# Machine-learning estimates (not simulated directly)

ML-DFT-r2SCAN run on Mg3Sc (P63/mmc), (10-11) surface finished: work function Φ = 3.60 eV
ML-DFT-r2SCAN run on 40.8In2O3·59.2HfO2 glass (remark: a learned potential made the glass) finished: DC dielectric constant = 17.7
ML-DFT-PBEsol run on AcNiIn2 intermetallic (Amm2) finished: incompressibility = 68 GPa
ML-DFT-r2SCAN run on stannite-type Cu2ZnGeTe4, Cu–Zn antisite pair, charge: 0 finished: swap energy ΔE_swap for two nearby atoms = 0.08 eV